Surrogate-model predictions

* cubic ErNiSb(110) on trigonal Si3N4(10-10): ML-predicted r2SCAN+rVV10 separation work 2.37 J/m²
* Cmc21 MoP2(010) on F-43m ZnTe(110): ML-predicted r2SCAN+rVV10 (remark: this method failed a lab check: work of separation) separation work 0.48 J/m²
* tetragonal FePt(001) on cubic PdCu3(111): ML-predicted r2SCAN+rVV10 separation work 3.57 J/m²
* CuPd(110)/olivine-type BeAl2O4(101): ML-predicted r2SCAN+rVV10 (remark: this method failed a lab check: a work of adhesion's change between two substrates) ideal work of separation (W_sep) 1.26 J/m²
* monoclinic Pt5Se4(001) on tetragonal CdZnTe2(100) [zincblende (110)]: ML-predicted r2SCAN+rVV10 (remark: this method failed a lab check: work of separation) separation work 0.79 J/m²
* Pb(001) on YAlO3(001) (orthorhombic perovskite structure): ML-predicted r2SCAN+rVV10 (remark: this method failed a lab check: a work of adhesion's change between two substrates) ideal work of separation (W_sep) 0.5 J/m²
* B2 HoMg(100) on NaCl-type ThSe(100): ML-predicted r2SCAN+rVV10 separation work 1.42 J/m²
* tetragonal MoO2(001) on tetragonal Pd4S(001): ML-predicted r2SCAN+rVV10 separation work 2.23 J/m²
* trigonal ZrTe2(0001) on cubic Laves phase HfMo2(111): ML-predicted r2SCAN+rVV10 separation work 1.98 J/m²
* tetragonal AlGaAs2(100) [zincblende (110)] on spinel Co3O4(110): ML-predicted r2SCAN+rVV10 separation work 2.4 J/m²
* orthorhombic CoGe2(110) on tetragonal CdSiAs2(110): ML-predicted r2SCAN+rVV10 (remark: this method failed a lab check: work of separation) separation work 1.58 J/m²
* tetragonal TiAl(110) on tetragonal ZrO2(001): ML-predicted r2SCAN+rVV10 (remark: this method failed a lab check: work of separation) separation work 1.71 J/m²
* Cm ScAl3N4(010) [wurtzite (11-20)] on R-3m Ba3P2O8(0001): ML-predicted r2SCAN+rVV10 separation work 0.76 J/m²
* P-4m2 InGaAs2(100) [zincblende (110)] on Fm-3m CaSe(100): ML-predicted r2SCAN+rVV10 separation work 0.36 J/m²
* hexagonal ZnO(11-20) on trigonal Sm2O2S(01-11): ML-predicted r2SCAN+rVV10 separation work 1.28 J/m²
* tetragonal Sn(100) on orthorhombic W2C(010): ML-predicted r2SCAN+rVV10 separation work 2.83 J/m²
* L10 MnPt(110) on orthorhombic CoGe2(201): ML-predicted r2SCAN+rVV10 separation work 2.98 J/m²
* Tl(0001)/SiC(10−10) (4H type): ML-predicted r2SCAN+rVV10 (remark: this method failed its lab check) ideal work of separation (W_sep) 1.56 J/m²
* Pm-3m RbAu(110) on Fm-3m K2Te(110): ML-predicted r2SCAN+rVV10 separation work 0.5 J/m²
* tetragonal W2B(211) on cubic ScPt3(100): ML-predicted r2SCAN+rVV10 separation work 4.82 J/m²
* hexagonal Co(0001) on fcc Au(110): ML-predicted r2SCAN+rVV10 separation work 2.82 J/m²
* cubic Ni3Ge(100) on tetragonal Mo5Si3(110): ML-predicted r2SCAN+rVV10 separation work 5.25 J/m²
* half-Heusler VFeSb(110) on cubic CdTe(110): ML-predicted r2SCAN+rVV10 separation work 1.32 J/m²
* monoclinic Co2Al9(001) on cubic LiI(110): ML-predicted r2SCAN+rVV10 (remark: this method failed a lab check: work of separation) separation work 0.51 J/m²
* tetragonal Pr2O2Te(101) on tetragonal YPO4(100): ML-predicted r2SCAN+rVV10 separation work 0.66 J/m²
* α2-Ti3Al(0001) on λ-NdBO3(011): ML-predicted r2SCAN+rVV10 (remark: this method failed a lab check: work of separation) separation work 1.83 J/m²
* hcp Lu(10-10) on rhombohedral Bi2Te3(0001): ML-predicted r2SCAN+rVV10 (remark: this method failed a lab check: work of separation) separation work 2.33 J/m²
* orthorhombic PbCl2(100) on cubic CdSe(100): ML-predicted r2SCAN+rVV10 separation work 0.46 J/m²
* fcc Pt(110) on trigonal La2O2S(01-11): ML-predicted r2SCAN+rVV10 (remark: this method failed a lab check: work of separation) separation work 1.87 J/m²
* hexagonal InGaO3(0001) on cubic BeS(111)B: ML-predicted r2SCAN+rVV10 separation work 1.47 J/m²
* Co(0001)/orthorhombic perovskite-type LaInO3(001): ML-predicted r2SCAN+rVV10 (remark: this method failed a lab check: a work of adhesion's change between two substrates) ideal work of separation (W_sep) 1.81 J/m²
* P-3m1 MgBe2N2(10-11) on Fm-3m MgO(100): ML-predicted r2SCAN+rVV10 separation work 1.71 J/m²